Estimated by a model fitted to DFT

| crystal | system | functional | remark | transition level ε(2+/+) measured from the VBM [eV] |
|---|---|---|---|---|
| monoclinic Ga2O3 | Zr_Ga–La_Ga center | ML-predicted HSE | shallow levels aren't counted | 0.32 |